Surrogate-model predictions for known or invented materials (not simulated directly):

Crystal	Space group	System	Method	Remark	Result
CuAl₃As₂Se₂	P-4m2	Mn-on-Cu substitution	ML-r²SCAN with HSE06 band edges	further charges may be stable	(+/0) thermodynamic transition level below the conduction band edge 0.13 eV
Co₃Si₂O₅Cl₄	P31m	-	ML-r²SCAN+U	-	energy difference from the first conduction band to the next with the same spin 0.02 eV